A fitted model's guesses.

Pm-3m Pd3Sn(111) on Fm-3m Na2Te(111); ML-r2SCAN+rVV10 with HSE06 band edges (remark: this method failed a lab check); ΦBn 0.80 eV
Cu2Ga2Zn2Al2Sc in R3m, no. 160; ML-r2SCAN; estimated bandgap 0.00 eV
(001)-oriented RhBi6Ag6Ga2Sc surface in P4/nmm, no. 129; ML-r2SCAN+rVV10; E_vac − EF 4.30 eV
UNa2B2O7 in C2/c, no. 15; ML-HSE06; electronic part of the relative permittivity (εel) 2.80
BiZnF3 in Cmcm, no. 63; ML-r2SCAN+rVV10 (remark: without LO-TO splitting); highest phonon wavenumber at q = 0 (without LO–TO splitting) 397 cm^-1
Al2Ge3Te2Se5 in C2, no. 5; ML-r2SCAN+rVV10; estimated bandgap 1.18 eV
SrSn0.5Ti0.5O3/SrSn0.75Ti0.25O3 on AgNbO3(001); an ML model of a dielectric-dependent hybrid+SOC (remark: this method failed a lab check); conduction-band edge of SrSn0.75Ti0.25O3 above that of SrSn0.5Ti0.5O3 -0.01 eV
RbMgScSe3 in C2/c; ML-HSE06; estimated bandgap 2.67 eV
YSi on top of H-terminated diamond(001); ML-r2SCAN; interfacial energy 1.39 J/m²
melt-quenched amorphous In6Te36Se58 (at.%); ML-r2SCAN+rVV10 (remark: a learned potential made the glass); energy of formation 0.01 eV per atom
amorphous Si59Ge41; ML-r2SCAN with HSE06's shift (remark: a learned potential made the glass; this method failed a lab check); estimated optical band gap (Tauc) 1.02 eV
melt-quenched amorphous (SiO2)0.802(Al2O3)0.156(La2O3)0.042; ML-r2SCAN (remark: a learned potential made the glass); ΔEf -3.02 eV per atom
SrMg2In2 in P4/nmm, (102) surface; ML-r2SCAN; E_vac − EF 3.52 eV
(211)-oriented BiCdSr4SbAs surface in P-1, no. 2; ML-r2SCAN+rVV10; valence band maximum below the vacuum level 3.32 eV
TaFe4Si in Cmc21, (010) surface; ML-r2SCAN; E_vac − EF 4.46 eV
RuAl(110) deposited on Sc2Si2O7(110); ML-r2SCAN+rVV10 with HSE06 band edges; ΦBn 1.99 eV
Al0.5Zr0.5O1.27N0.32/InP stack; ML-r2SCAN with hybrid band edges, after melting in r2SCAN (remark: this method failed a lab check); conduction band offset (barrier for electrons) 2.10 eV
film of Pa-3 PtAs2(100) on R-3m RbNdS2(10-14), fit 2; ML-r2SCAN+rVV10 with HSE06 band edges (remark: 4f levels left out); valence-band edge of PtAs2 above that of RbNdS2 1.34 eV
CuBaGe3 in I4mm, no. 107; ML-r2SCAN+rVV10, quasi-harmonic to first order; mean linear thermal expansion coefficient at 300 K from r2SCAN 16.7 10⁻⁶/K
I41md NbAs(103)/Pnma Ca2Si(001); ML-r2SCAN+rVV10 (remark: this method failed a lab check); ideal work of separation 1.62 J/m²
film of Co3Al on SiO2; ML-r2SCAN (remark: a learned potential made the glass); work of separation W_sep without relaxation 0.89 J/m²
Ir4TaSc3 in I4/mmm, no. 139; ML-r2SCAN; unscreened plasma frequency 5.06 eV
strontium orthogermanate (Sr2GeO4) in P21/c, no. 14, Se substitutional on Ge, in the growth that favours it most; ML-r2SCAN with HSE06 band edges (remark: further charges may be stable); formation energy with the Fermi level at midgap 1.95 eV
melt-quenched amorphous Si10As33Te47Se10 (at.%); ML-r2SCAN+D3 (remark: a learned potential made the glass); ΔEf 0.05 eV per atom
InRuMg in Pmmm, no. 47, neutral missing In atom, In-rich; ML-r2SCAN; ΔEf 2.48 eV
Sr3RhTi2Zn9 in P-3m1; ML-r2SCAN; unscreened plasma frequency 2.36 eV
Re4Ga3V6La9O42 in P-1, no. 2; ML-G0W0 with spin-orbit coupling; estimated bandgap 0.96 eV
VCo2BO6 in P-1, no. 2; ML-HSE06; estimated bandgap 2.51 eV
Pt3Zr2Hf6Lu in Pm, no. 6; ML-r2SCAN; unscreened plasma frequency 2.47 eV
La(111) deposited on TiO2-terminated SrTiO3(001); ML-r2SCAN+rVV10 (remark: this method failed a lab check); ideal work of separation 2.60 J/m²
LaTaO4 in I41md; ML-r2SCAN; electronic dielectric permittivity εel (r2SCAN meta-GGA) 4.59
film of Ti3Nb on HfO2; ML-r2SCAN (remark: a learned potential made the glass; this method failed a lab check); effective work function 3.61 eV